Rough figures, taken from calculations and perturbed at random

Compound  Space group  System  Functional  Remark  Result
wurtzite AlN  P63mc  first-neighbour pair formed by substitutional Ti on the Al site and the Sc_Al substitutional defect  approximate HSE06  -  neutral complex dissociation energy -0.16 eV
α-Al2O3  R-3c  complex of Ca at an Al site and F on the O site  approximate HSE06  -  charge-neutral pair binding energy 8.14 eV
wurtzite GaN  P63mc  Fe on Ga's site next to interstitial Li  approximate HSE06  -  binding energy (positive if they attract) (between neutral defects) 1.82 eV
zinc-blende GaP  -  N on P's site next to N on P's site  approximate HSE06  -  defect-pair binding energy for N_P(0) + N_P(0) + e⁻ → N_P–N_P(-1) 0 eV
β-Ga2O3  -  nearest-neighbour configuration of the In_Ga substitutional defect and Ge occupying one Ga site  approximate HSE06  -  binding energy evaluated at the conduction band's bottom 0.05 eV
4H-SiC  P63mc  P on Si's site next to a vacancy of C  approximate HSE06  -  binding energy (positive if they attract) (P_Si(+1) + v_C(+1) → P_Si–v_C(+2)) -0.01 eV
InGaZnO4  P2/m  Li-on-Zn substitution directly beside Sn at a site normally held by Ga, an ordered alloy  approximate HSE06  -  binding energy for E_F pinned at mid-gap 0.45 eV
α-quartz SiO2  -  Mg on Si's site next to S on O's site  approximate HSE06  the host may rearrange around Mg_Si(0)  neutral complex dissociation energy 3.79 eV
silicon  -  complex of Al at a Si site and a Zn atom occupying a Si site  approximate HSE06  -  equilibrium binding energy at the valence band's top 1.17 eV
bixbyite Y2O3  -  Hf_Y-V_O pair  approximate HSE06  -  reaction energy gain for Hf_Y(+1) + v_O(+1) → Hf_Y–v_O(+2) -0.48 eV
monoclinic HfO2  P21/c  S_O-Li_i pair  approximate HSE06  a level of S_O–Li_i may be missing  binding energy (positive if they attract) (S_O(0) + Li_i(+1) → S_O–Li_i(+1)) 0.22 eV
cuprite Cu2O  -  vacant Cu site paired with a missing O atom  approximate HSE06  the host may rearrange around v_Cu(0)  neutral binding energy -0.3 eV